{"formula": "bilayer ZrGeI", "xc": "ML-r²SCAN+rVV10", "remark": "this method failed a lab check", "work of separation [J/m^2]": 0.323}
{"formula": "bilayer Ta₂NiS₆", "xc": "ML-r²SCAN+rVV10", "remark": "this method failed a lab check", "work of separation [J/m^2]": 0.328}
{"formula": "bilayer ThNI", "xc": "ML-r²SCAN+rVV10", "remark": "this method failed a lab check", "work of separation [J/m^2]": 0.277}
{"formula": "bilayer ZrTeS", "xc": "ML-r²SCAN+rVV10", "remark": "this method failed a lab check", "work of separation [J/m^2]": 0.283}
{"formula": "bilayer VAgP₂Se₆", "xc": "ML-r²SCAN+rVV10", "remark": "this method failed a lab check", "work of separation [J/m^2]": 0.263}
{"formula": "bilayer NbHf₂Te₃", "xc": "ML-r²SCAN+rVV10", "remark": "this method failed a lab check", "work of separation [J/m^2]": 0.440}
{"formula": "bilayer HgBi₂S₄", "xc": "ML-r²SCAN+rVV10", "remark": "this method failed a lab check", "work of separation [J/m^2]": 0.501}
{"formula": "bilayer Ti₂BiS₂", "xc": "ML-r²SCAN+rVV10", "remark": "this method failed a lab check", "work of separation [J/m^2]": 0.392}
{"formula": "bilayer CuC₂NF₂I", "xc": "ML-r²SCAN+rVV10", "remark": "this method failed a lab check", "work of separation [J/m^2]": 0.209}
{"formula": "bilayer CdPSe₃", "xc": "ML-r²SCAN+rVV10", "remark": "this method failed a lab check", "work of separation [J/m^2]": 0.249}
{"formula": "bilayer NbPS₃", "xc": "ML-r²SCAN+rVV10", "remark": "this method failed a lab check", "work of separation [J/m^2]": 0.283}
{"formula": "bilayer InTe", "xc": "ML-r²SCAN+rVV10", "remark": "this method failed a lab check", "work of separation [J/m^2]": 0.229}